Estimates, from a fitted model

Columns: ML-estimated volume per atom [Å³]; ML-estimated thermal conductivity [W/(m K)]
Te2H2O3Cl4, 19.2 0.94
LiBPH5, 10.3 2.21
R-3 Pr3Si2, 27 1.71
SrH7C2P0.96As0.04Te8, 23 1.03
Eu5O7Se6V3, 17.0 1.85
RbBa3P5O16, 15.5 1.35
SmPF8, 14.3 1.33
C5H2NBrCl0.2I1.8, 18.6 1.87
BaMgSiS4, 24 1.23
Eu2W4SO14, 14.3 2.80
ErTlNi, 19.8 10.8
K2SiPb3O9, 15.5 1.80
SrNa2Ti6O14, 11.8 2.03
Nb4ReSn3, 19.0 6.0
SrNiH3, 10.0 36.3
Ce0.97La0.03Al3Pd2, 18.1 24.5